Approximate values from a learned model for real and hypothetical materials.

We ran an ML model of the study of adsorption in HSE06 (starting from r²SCAN's structures) on a (1 1 0) slab of copper cadmium germanium selenide (Cu2CdGeSe4) (space group No. 121) and found that its adsorption energy of S by HSE06 is 0.5 eV.